| Crystal | Symmetry | Case | Method | Remark | Result |
|---|---|---|---|---|---|
| LiCl(110) (rock salt type) with a Pb(111) overlayer | - | - | ML-r2SCAN+rVV10 with HSE06 band edges | - | n-SBH 3.78 eV |
| LaBr<sub>3</sub>(10-10)/Ta<sub>4</sub>AlC<sub>3</sub>(0001) junction | - | - | ML-r2SCAN+rVV10 | this method failed a lab check | W<sub>sep</sub> 0.98 J m-2 |
| TaN(11-20) [P-6m2] on a TiO<sub>2</sub>(101) [I4<sub>1</sub>/amd] substrate | - | - | ML-r2SCAN+rVV10 with HSE06 band edges | this method failed a lab check | n-SBH 0.11 eV |
| Al<sub>2</sub>O<sub>3</sub>–SnO<sub>2</sub>–SiO<sub>2</sub>–In<sub>2</sub>O<sub>3</sub> glass (26 mol% Al<sub>2</sub>O<sub>3</sub>, 32.9 mol% SnO<sub>2</sub>, 30.1 mol% SiO<sub>2</sub>, 11 mol% In<sub>2</sub>O<sub>3</sub>) | - | - | ML-r2SCAN+rVV10 | a learned potential made the glass | elastic modulus (E) 115 GPa |
| Pd<sub>11</sub>In<sub>5</sub> | #10 | (100) surface plane | ML-r2SCAN | - | E<sub>surf</sub> 1.36 J m-2 |
| Pd3B on InAlP2(001) | - | - | ML-r2SCAN with HSE06 band edges | this method failed a lab check | n-SBH 1.21 eV |
| Mg | C2/m | dilute Ga solute | ML-r2SCAN+rVV10 | - | enthalpy of solution from the pure element -0.24 eV |
| MoSi<sub>2</sub>(001) (molybdenum disilicide type) with a Cr(110) overlayer | - | - | ML-r2SCAN+rVV10 | this method failed a lab check | W<sub>sep</sub> 4.22 J m-2 |
| Sr<sub>2</sub>Ag<sub>2</sub>NiO<sub>2</sub>Se<sub>2</sub> | #139 | neutral selenium vacancy (V<sub>Se</sub>), in the selenium-rich limit | ML-r2SCAN | - | formation enthalpy 2.15 eV |
| HfO<sub>2</sub>–Ga<sub>2</sub>O<sub>3</sub>–SiO<sub>2</sub>–In<sub>2</sub>O<sub>3</sub> glass (55.1 mol% HfO<sub>2</sub>, 21.8 mol% Ga<sub>2</sub>O<sub>3</sub>, 16.7 mol% SiO<sub>2</sub>, 6.4 mol% In<sub>2</sub>O<sub>3</sub>) | - | - | ML-r2SCAN with HSE06's shift | a learned potential made the glass; this method failed a lab check | predicted Tauc gap 4.66 eV |
| GaN/In<sub>0.0625</sub>Al<sub>0.5625</sub>Ga<sub>0.375</sub>N heterojunction, pseudomorphic on AlN(0001) | - | - | ML-HSE06 + spin-orbit coupling | this method failed a lab check | ΔE<sub>c</sub> (In<sub>0.0625</sub>Al<sub>0.5625</sub>Ga<sub>0.375</sub>N relative to GaN) 0.42 eV |
| Sr<sub>2</sub>TiSbO<sub>6</sub> | #123 | (110) surface plane | ML-r2SCAN | - | E<sub>surf</sub> 0.75 J m-2 |